Formula & Functional & ρ [g cm⁻³] \\
\hline
amorphous As–Te (27 at.% As and 73 at.% Te) & an ML model of a learned potential & 5.60 \\